Approximate values: calculated results with some random noise added.

Property: association energy (energy released on pairing) for neutral pair from neutral constituents; system: a tellurium–hydrogen defect pair (Te_{As}–H_{i}) in B3 AlAs; approximate HSE06 value: 1.9 eV.
The association energy (energy released on pairing) for neutral pair from neutral constituents obtained with approximate HSE06 for an aluminum–silicon defect pair (Al_{Si}–Si_{Hf}) in tetragonal HfO4Si (No. 141) (remark: Al_Si–Si_Hf can rearrange into a lower defect) is 1.0 eV.
Result for a boron–fluorine defect pair (B_{Ge}–F_{i}) in diamond-cubic Ge (No. 227), approximate HSE06 level, association energy (energy released on pairing) for neutral pair from neutral constituents: about 0.5 eV.
Approximate HSE06 association energy (energy released on pairing) for neutral pair from neutral constituents for a vacancy–vacancy defect pair (V_{N}–V_{Si}) in β-N4Si3 (remark: v_Si can rearrange into a lower defect): 5.55 eV.
If approximate HSE06 is used for a sodium–oxygen defect pair (Na_{Ca}–O_{F}) in fluorite CaF2 (remark: the host may rearrange around Na_Ca–O_F(0)), the resulting association energy (energy released on pairing) for neutral pair from neutral constituents is about 2.2 eV.
Estimated association energy (energy released on pairing) for neutral pair from neutral constituents for a vacancy of Ga next to interstitial Li in zinc-blende GaAs (F-43m) (remark: the atom fills the vacancy; v_Ga can rearrange into a lower defect) (approximate HSE06): about 1.97 eV.
Density functional theory with approximate HSE06 puts the association energy (energy released on pairing) for neutral pair from neutral constituents for a fluorine–fluorine defect pair (F_{i}–F_{i}) in m-O2Zr (remark: the host may rearrange around F_i–F_i(0); the host may rearrange around F_i(0); F_i can rearrange into a lower defect) at about 1.72 eV.
Going by approximate HSE06, the association energy (energy released on pairing) for neutral pair from neutral constituents for a carbon–copper defect pair (C_{O}–Cu_{i}) in m-HfO2 (remark: a level of C_O–Cu_i may be missing) should be 3.63 eV.
Using approximate HSE06, we find that the association energy (energy released on pairing) for neutral pair from neutral constituents for a silicon–vacancy defect pair (Si_{Al}–V_{Al}) in θ-Al2O3 (remark: the host may rearrange around Si_Al–v_Al(0)) is about 5.40 eV.
Within the approximate HSE06 approximation, the association energy (energy released on pairing) for neutral pair from neutral constituents for a boron–vacancy defect pair (B_{Ga}–V_{Ga}) in cubic AsGa (remark: B_Ga–v_Ga can rearrange into a lower defect; v_Ga can rearrange into a lower defect) takes the value about 0.1 eV.
Applied to Ge on Al's site next to N on O's site in alpha-Al2O3 (R-3c), approximate HSE06 gives the association energy (energy released on pairing) for neutral pair from neutral constituents as about 4.44 eV.
Approximate HSE06 predicts the association energy (energy released on pairing) for neutral pair from neutral constituents for Zn on Al's site next to interstitial H in alpha-Al2O3 (R-3c) to be about 5.71 eV.
